# A fitted model's guesses for possibly hypothetical materials (not calculations)

We ran ML-HSE06 on Ir8RuW3 (P3m1) and found that its predicted VBM–CBM gap is 0.00 eV. When Ac7NdO8Te4 (P21/m) is calculated with ML-GW (G₀W₀@r²SCAN) (remark: 4f levels left out), the predicted VBM–CBM gap is 3.33 eV. We ran ML-HSE06 on Ga2Be3GeSi4N10 (Pmc21) and found that its predicted VBM–CBM gap is 3.38 eV. We ran ML-HSE06 on Ba2Cs2F7Tl (I4/mmm) and found that its predicted VBM–CBM gap is 5.88 eV. We ran ML-HSE06 on Tl2CuAsS4 (C2) and found that its predicted VBM–CBM gap is 1.78 eV. When F2NbTe (P21/m) is calculated with ML-HSE06, the predicted VBM–CBM gap is 0.06 eV. We ran ML-G0W0 with spin-orbit coupling on N4Ti3 (I-43d) and found that its predicted VBM–CBM gap is 0.90 eV. When B6Ba2MnO12 (R-3) is calculated with ML-HSE06, the predicted VBM–CBM gap is 5.17 eV.